Calculated results with some random noise added

approximate HSE run on 4H-silicon carbide, As dopant on a Si site neighboring a N dopant on a C site finished: transition level ε(+2/+1) measured from the VBM = 1.78 eV
approximate HSE run on corundum (aluminum oxide), Ge dopant on an Al site neighboring the O self-interstitial finished: transition level ε(+2/+1) measured from the VBM = 1.13 eV